Pd2B on an O-terminated diamond(111) substrate
functional: ML-r2SCAN with HSE06 band edges
remark: this method failed a lab check
E_c − E_F at the interface: 3.36 eV

a-La-Sb-Se (19 at.% Sb and 17 at.% Se, balance La)
functional: ML-r2SCAN+rVV10
remark: a learned potential made the glass
density (d): 6.17 g/cm3